This document contains no calculations or measurements, only machine-learned estimates of what each named method would give. Some random noise has been added.

Property: pair binding energy (neutral charge states, negative if unbound); system: the nearest-neighbour configuration of tellurium occupying one S site and a vacant Mo site in ML MoS2; ML-estimated hybrid DFT (HSE06) value: 0.94 eV.
Question: For interstitial Hf next to interstitial Nb in α-quartz SiO2 (P3221), what is the pairing energy (neutral pair from neutral constituents, > 0 is attractive) in ML-estimated hybrid DFT (HSE06)? Answer: 1.52 eV.
Evaluating the complex binding energy (> 0 is attractive) for neutral pair from neutral constituents for the complex formed by a Na atom occupying an Al lattice site and interstitial Cl (Na_Al–Cl_i) in wurtzite aluminum nitride with ML-estimated hybrid DFT (HSE06) gives about 3.30 eV.
ML-estimated hybrid DFT (HSE06) predicts the E_bind (energy released on pairing) for neutral pair from neutral constituents for an aluminum–phosphorus defect pair (Al_Sc–P_Sc) in cubic Sc2O3 to be 0.60 eV.
Using ML-estimated hybrid DFT (HSE06), we find that the binding energy of the complex (> 0 is attractive) for neutral pair from neutral constituents for Pd incorporated on the Si sublattice neighboring a Ti interstitial in zircon-type ZrSiO4 is 8.8 eV.
Using ML-estimated hybrid DFT (HSE06), we find that the pair binding energy (neutral pair from neutral constituents, isolated defects minus complex) for the O_i–Pt_i center in InGaZnO4 (P2/m, an ordered alloy) is 2.5 eV.
Result for a nearest-neighbor Zr_La–Ag_i pair in rhombohedral perovskite lanthanum aluminate, ML-estimated hybrid DFT (HSE06) level, complex binding energy for neutral pair from neutral constituents (positive = bound): 2.44 eV.
Going by ML-estimated hybrid DFT (HSE06), the binding energy (neutral pair from neutral constituents, isolated defects minus complex) for the Sb_O-Sn_Si associate in sinoite (Si2N2O) should be about 0.16 eV.
The ML-estimated hybrid DFT (HSE06) result for the binding energy Eb (positive means attraction) for neutral pair from neutral constituents of an O vacancy next to a Ba-on-Al substitution (V_{O}–Ba_{Al}) in θ-alumina is about 6.9 eV.
Method: ML-estimated hybrid DFT (HSE06); property: pairing energy for neutral pair from neutral constituents (energy released on pairing); structure: Ni on Zr's site next to interstitial Fe in monoclinic ZrO2 (P21/c); value: 5.8 eV.
The table lists the ML-estimated hybrid DFT (HSE06) pair binding energy for neutral pair from neutral constituents (energy released on pairing) for the O_Te-Ta_i associate in cubic CdTe as 2.69 eV.
